Au3Ba3InO6 in R-3m, vacancy on the oxygen sublattice (V_O) by ML-DD-RSH-CAM (remark: further charges may be stable) -> transition level above valence band (0/-1) 3.25 eV